* (100)-oriented Sn₂CdBeP₄ surface (I4̄, #82): ML-r2SCAN+rVV10 ionization potential 5.3 eV
* Ac₄Ge₃ (I4̄3d, #220): ML-DFT-PBEsol resistivity at 300 K 149 μΩ cm
* CoAl(110)/LaScO₃(010) (orthorhombic perovskite structure): ML-r2SCAN+rVV10 with HSE06 band edges electron barrier 2.9 eV
* V5Si4 (P41212), (210) surface: ML-DFT-PBEsol surface energy 2.3 J/m²
* Re₂CaSr₃N₆ (P3̄m1, #164): ML-DFT-r2SCAN hole mass 1.6 m_e
* (101̄1)-oriented InY₃N₄ surface (P6₃/mmc, #194): an ML model of the study of adsorption in HSE06 (starting from r2SCAN+rVV10's structures) adsorption energy of S by HSE06 -1.8 eV
* CuGe₂InSe₄ (Cm, #8), Cu(Ge) defect: ML-DFT-HSE06 (remark: further charges may be stable) transition level above valence band (0/-1) 0.1 eV
* β-Al0.75Ga1.25O3/β-Al0.25In0.25Ga1.5O3 on β-AlGaO3(010): an ML model of a dielectric-dependent hybrid + SOC (remark: this method failed a lab check) hole barrier from the first layer into the second 0.0 eV